Rough figures, taken from calculations and perturbed at random.

For the metastable transition level above valence band (-2/-3) for C on O's site next to Ca on Hf's site in monoclinic HfO2 (P21/c), the approximate PBE0 value is about 3.92 eV.
The top of the highest hop in which the guest moves obtained with approximate r2SCAN meta-GGA for V_Sn-mediated In_Sn diffusion in rutile SnO2 (q = -5) (remark: r2SCAN's barrier changed by -0.46 eV from the smaller supercell to the larger, so it may not be converged in the cell's size; The guest and the vacancy have formal charges of one sign, so they may repel, and be kept together only by the definition) is about 1.93 eV.
In the case of AlN/Al0.75Ga0.25N on a (0001) Al0.75Ga0.25N substrate, the electron barrier from the first layer into the second from approximate HSE06 + SOC is -0.68 eV.
The approximate HSE06 hybrid DFT value of the segregation energy (from the interior of Si0.5Ge0.5) for N in place of Ge or Si at the interface of Si0.5Ge0.5 on Si(001) (1.69×10¹⁴ per cm²) (remark: another sort of site lies lower; the alloy is an ordered stand-in) is about -0.4 eV.
